{"compound": "B1 Li1 O12 Si5", "space_group": "P2₁", "method": "ML-PBEsol+U", "static relative permittivity": 4.72}
{"compound": "Ca2IBr2Cl", "space_group": "C2", "method": "ML-r2SCAN and r2SCAN+rVV10", "static relative permittivity": 5.86}
{"compound": "Ba2 F6 Zn1", "space_group": "Cmce", "method": "ML-r2SCAN", "static relative permittivity": 12.9}
{"compound": "Ba2 O8 Ti3", "space_group": "C2/m", "method": "ML-r2SCAN+U and HSE06", "static relative permittivity": 51.2}
{"compound": "As7 Ga2 In12 Sb9 Y2", "space_group": "Cm", "method": "ML-r2SCANh", "static relative permittivity": 16.9}
{"compound": "bismuth indate", "space_group": "Pnma", "method": "ML-r2SCANh", "static relative permittivity": 50.2}
{"compound": "Li1 Rb2 S6 Sc3", "space_group": "P3̄m1", "method": "ML-r2SCAN and r2SCAN+rVV10", "static relative permittivity": 14.4}
{"compound": "O1 Se4 Sn1 Sr3", "space_group": "Pnma", "method": "ML-r2SCAN", "static relative permittivity": 12.8}
{"compound": "Ga1 Nd1 O1 S2", "space_group": "Pbcm", "method": "ML-r2SCAN", "static relative permittivity": 18.5}
{"compound": "B12 Br1 H12 K3", "space_group": "R3̄m", "method": "ML-r2SCAN", "static relative permittivity": 5.61}
{"compound": "Ba4InTaO8", "space_group": "Cmmm", "method": "ML-r2SCAN", "static relative permittivity": 24.0}
{"compound": "Ac3 Al5 O14 Sn1", "space_group": "P321", "method": "ML-r2SCAN", "static relative permittivity": 13.9}
{"compound": "Ga1 La1 O6 Po1", "space_group": "Pbcn", "method": "ML-r2SCAN and HSE06", "static relative permittivity": 16.0}
{"compound": "Cd4Al6O12Se", "space_group": "I-43m", "method": "ML-r2SCAN", "static relative permittivity": 6.9}
{"compound": "Cd3 Ir1 O6", "space_group": "R3", "method": "ML-r2SCAN and HSE06", "static relative permittivity": 19.6}
{"compound": "O6 Sm1 Y3", "space_group": "Ia3̄", "method": "ML-r2SCAN", "static relative permittivity": 13.5}
{"compound": "Ca1 P4 Zn1", "space_group": "C222₁", "method": "ML-HSEsol", "static relative permittivity": 14.9}
{"compound": "Cs5V2ReO11", "space_group": "Fmm2", "method": "ML-r2SCAN", "static relative permittivity": 7.8}
{"compound": "Ga1 I1 O1", "space_group": "P4/nmm", "method": "ML-r2SCAN and r2SCAN+rVV10", "static relative permittivity": 9.7}
{"compound": "tristrontium tungstate", "space_group": "Fm3̄m", "method": "ML-r2SCAN", "static relative permittivity": 18.1}
{"compound": "Sr3Ga2N4", "space_group": "Pnna", "method": "ML-r2SCAN", "static relative permittivity": 20.0}
{"compound": "Be1 Cl21 Hg4 Pd2 Rb7", "space_group": "P6₃", "method": "ML-r2SCAN and r2SCAN+rVV10", "static relative permittivity": 6.8}
{"compound": "ZnSeO4", "space_group": "Cmcm", "method": "ML-HSEsol", "static relative permittivity": 9.6}
{"compound": "K1 S7 Si1 Sm3", "space_group": "P6₃", "method": "ML-r2SCAN", "static relative permittivity": 14.2}